# A fitted model's guesses (not first-principles results)

Calculations on monolayer MoSi2N4 on a bismuth (0001) electrode with ML-r2SCAN+rVV10 with HSE06 band edges (remark: this method failed a lab check) yield an electron barrier of 0.30 eV. With ML-DFT (r2SCAN), we obtain for La2CoCuC in P4/mmm, no. 123 a bulk modulus of 87 GPa. Calculations on the (-211) surface of Sr5Gd3Si6 in P1 with ML-DFT (r2SCAN) yield a surface energy of 0.80 J/m². Calculations on Lu3Pt2In9 in Immm, no. 71 with ML-DFT (r2SCAN) yield a predicted band gap of 0.00 eV. Calculations on Ba2Ca4Mg2HgAs6 in P-1 with ML-r2SCAN+rVV10 yield an electron effective mass of 0.56 electron masses. Calculations on an oxygen self-interstitial (O_i) in α-BaHf(PO4)2 with ML-hybrid DFT (HSE06) (remark: further charges may be stable) yield a transition level above valence band (+1/0) of 1.78 eV. Calculations on the Sr15MgTe32(110) surface in C2, no. 5 with ML-DFT (r2SCAN) yield a surface energy of 0.32 J/m². With ML-r2SCAN+rVV10, we obtain for P-6m2 tungsten carbide (11-20)/R3m molybdenum disulfide (0001) (remark: this method failed a lab check) a work of separation of 1.20 J/m². Calculations on LaIn0.25Al0.75O3/YSc0.25Al0.75O3, coherently strained to (001)-oriented Ba0.5Sr0.5TiO3 with an ML model of a dielectric-dependent hybrid + SOC (remark: this method failed a lab check) yield an electron barrier from the first layer into the second of 0.57 eV. With ML-DFT (r2SCAN), we obtain for paired Mn-on-Pt and Pt-on-Mn antisites in MnCoPt in P-3m1, no. 164 (charge: 0) an energy to exchange two nearby atoms of 0.70 eV. Calculations on SnGeSiSe6 in P2/m with ML-r2SCAN+rVV10 yield a formation energy of -0.36 eV per atom. With ML-hybrid DFT (HSE06), we obtain for C18H16 in P21/c, no. 14 a predicted band gap of 3.80 eV.